Machine-learning estimates, not calculations

{"compound": "Fm-3m ThGe(100) on Pnma Pt2Ge3(100)", "method": "ML-estimated r2SCAN+rVV10", "work of separation [J/m²]": 2.5}
{"compound": "P-6m2 LiPd(0001) on P6/mmm YB2(11-20)", "method": "ML-estimated r2SCAN+rVV10", "work of separation [J/m²]": 3.1}
{"compound": "orthorhombic ZrGe2(010)/tetragonal SrMoO4(001) interface", "method": "ML-estimated r2SCAN+rVV10", "remark": "this method failed a lab check: work of separation", "work of separation [J/m²]": 1.4}
{"compound": "β-DyH2(110)/tetragonal Ta3B2(110) interface", "method": "ML-estimated r2SCAN+rVV10", "work of separation [J/m²]": 2.8}
{"compound": "hexagonal close-packed Lu(0001)/NaCl-type NdN(100) interface", "method": "ML-estimated r2SCAN+rVV10", "remark": "this method failed a lab check: work of separation", "work of separation [J/m²]": 2}
{"compound": "Mg(0001)–ilmenite-structured ZnTiO3(0001) interface", "method": "ML-estimated r2SCAN+rVV10", "remark": "this method failed a lab check: a work of adhesion's change between two substrates", "work of separation [J/m²]": 1.4}
{"compound": "Tl(0001) on B-ended VB2(0001) (aluminium diboride structure)", "method": "ML-estimated r2SCAN+rVV10", "remark": "this method has passed no lab check, and failed one on pairs that react", "work of separation [J/m²]": 1.6}
{"compound": "C49 ZrSi2(021)/cubic PtSn2(111) interface", "method": "ML-estimated r2SCAN+rVV10", "work of separation [J/m²]": 1.5}
{"compound": "Os(0001) on TaSi2(0001) (C40 structure)", "method": "ML-estimated r2SCAN+rVV10", "remark": "this method has passed no lab check, and failed one on pairs that react", "work of separation [J/m²]": 4.8}
{"compound": "cubic ZrB12(100)/pyrochlore Bi2Ir2O7(100) interface", "method": "ML-estimated r2SCAN+rVV10", "work of separation [J/m²]": 2.7}
{"compound": "P6/mmm NbB2(0001) on P63/mmc LaSeF(10-10)", "method": "ML-estimated r2SCAN+rVV10", "remark": "this method failed a lab check: work of separation", "work of separation [J/m²]": 0.8}
{"compound": "Pm-3m YMg(110) on F-43m AlP(100)", "method": "ML-estimated r2SCAN+rVV10", "remark": "this method failed a lab check: work of separation", "work of separation [J/m²]": 2.2}
{"compound": "rhombohedral Bi(0001)/body-centered cubic Mo(100) interface", "method": "ML-estimated r2SCAN+rVV10", "work of separation [J/m²]": 2.6}
{"compound": "Pm-3n W(100) on I-43d Sc4C3(100)", "method": "ML-estimated r2SCAN+rVV10", "remark": "this method failed a lab check: work of separation", "work of separation [J/m²]": 4.5}
{"compound": "Pm-3m TiTc(100) on P212121 ZnO2H2(001)", "method": "ML-estimated r2SCAN+rVV10", "remark": "this method failed a lab check: work of separation", "work of separation [J/m²]": 1.9}
{"compound": "rutile-type RuO2(100)/orthorhombic Nb2B3(111) interface", "method": "ML-estimated r2SCAN+rVV10", "work of separation [J/m²]": 3.4}
{"compound": "F-43m SiC(111)A on R-3 CrCl3(0001)", "method": "ML-estimated r2SCAN+rVV10", "work of separation [J/m²]": 0.4}
{"compound": "Pd(001) on Ti5Si3(10−10) (Mn5Si3 structure)", "method": "ML-estimated r2SCAN+rVV10", "remark": "this method has passed no lab check, and failed one on pairs that react", "work of separation [J/m²]": 4.8}
{"compound": "Pm-3m NdB6(111) on Fm-3m Th(100)", "method": "ML-estimated r2SCAN+rVV10", "work of separation [J/m²]": 2.3}
{"compound": "Cu3Au(111)–litharge-structured SnO(001) interface", "method": "ML-estimated r2SCAN+rVV10", "remark": "this method failed a lab check: a work of adhesion's change between two substrates", "work of separation [J/m²]": 1.2}
{"compound": "cubic VH2(111)/tetragonal CuGaS2(101) interface", "method": "ML-estimated r2SCAN+rVV10", "remark": "this method failed a lab check: work of separation", "work of separation [J/m²]": 1}
{"compound": "Pm-3m Ti3InN(100) on P63/mcm Zr5Si3(10-10)", "method": "ML-estimated r2SCAN+rVV10", "work of separation [J/m²]": 3.5}
{"compound": "Be(0001)–rock salt-structured NaF(001) interface", "method": "ML-estimated r2SCAN+rVV10", "remark": "this method failed a lab check: a work of adhesion's change between two substrates", "work of separation [J/m²]": 0.3}
{"compound": "Fm-3m Ni(100) on Fd-3m ScNi2(100)", "method": "ML-estimated r2SCAN+rVV10", "work of separation [J/m²]": 4.7}
{"compound": "cubic CoSi2(110)/stannite-type Ag2ZnSnS4(001) interface", "method": "ML-estimated r2SCAN+rVV10", "remark": "this method failed a lab check: work of separation", "work of separation [J/m²]": 1}
{"compound": "hexagonal Zr5Ge3(10-10)/rhombohedral KDyS2(10-14) interface", "method": "ML-estimated r2SCAN+rVV10", "remark": "this method failed a lab check: work of separation", "work of separation [J/m²]": 1.6}
{"compound": "pyrochlore Bi2Ir2O7(100)/cubic C(110) interface", "method": "ML-estimated r2SCAN+rVV10", "remark": "this method failed a lab check: work of separation", "work of separation [J/m²]": 1.9}
{"compound": "cubic FeCo(110)/orthorhombic Sr3Sn2O7(100) interface", "method": "ML-estimated r2SCAN+rVV10", "remark": "this method failed a lab check: work of separation", "work of separation [J/m²]": 0.7}
{"compound": "D03 LaMg3(100)/hexagonal Mg(0001) interface", "method": "ML-estimated r2SCAN+rVV10", "work of separation [J/m²]": 1.4}
{"compound": "full-Heusler Co2FeSi(111)/β-TeO3(10-11) interface", "method": "ML-estimated r2SCAN+rVV10", "remark": "this method failed a lab check: work of separation", "work of separation [J/m²]": 4.8}
{"compound": "β-TeO3(01-12)/orthorhombic SrCO3(101) interface", "method": "ML-estimated r2SCAN+rVV10", "work of separation [J/m²]": 1.2}
{"compound": "P63/mmc Co(0001) on I4/mmm In(101)", "method": "ML-estimated r2SCAN+rVV10", "work of separation [J/m²]": 2.4}